| crystal | space group | method | hole mass [m_e] |
|---|---|---|---|
| triclinic Ge16H12ClNO3 | P-1 | ML-r2SCAN+rVV10 | 1.51 |
| K2[Sb(OH)3](C2O4) | Pnma | ML-r2SCAN+rVV10 | 8.9 |
| tetragonal SmBi2O4Br | P4/mmm | ML-r2SCAN meta-GGA | 1.03 |
| monoclinic TlSbP2O7 | C2 | ML-r2SCAN meta-GGA | 2.41 |